Machine-learning estimates, not calculations

1. hafnium zirconate (HfZrO4) in Pc, B–H complex (B_{Zr}–H_{i}), ordered alloy phase: estimated HSE06 hybrid DFT complex binding energy for n-type limit, EF = Ec (positive means attraction) 0.34 eV
2. alpha-Al2O3 in R-3c, La on Al's site next to Nb on Al's site: ML-estimated HSE06 hybrid DFT complex binding energy for La_{Al}⁰ + Nb_{Al}⁻¹ -> (La_{Al}-Nb_{Al})⁻¹ (positive means attraction) 0.54 eV
3. monoclinic hafnium(IV) oxide in P2_1/c, Y–Na complex (Y_{Hf}–Na_{i}): ML-HSE06 hybrid DFT complex binding energy for Y_{Hf}⁻¹ + Na_{i}⁻¹ -> (Y_{Hf}-Na_{i})⁻² (positive means attraction) 0.02 eV
4. wurtzite AlN in P63mc, C on N's site next to Na on Al's site: ML-predicted HSE06 hybrid DFT (remark: shallow levels aren't counted) (-2/-1) charge transition level above the VBM 2.19 eV